Output of a DFT surrogate for real and hypothetical materials (not first-principles results).

ML-r2SCAN+U run on PuTi2P4WO20 (P21) finished: predicted band gap = 1.4 eV
ML-r²SCAN run on Y6NiP2 (P-62m) finished: predicted band gap = 0.0 eV
ML-r²SCAN run on SnGeAs2S5 (P-3m1) finished: predicted band gap = 0.1 eV
ML-r2SCAN+rVV10 run on Rb2KBaBi2 (Ibam) finished: predicted band gap = 0.0 eV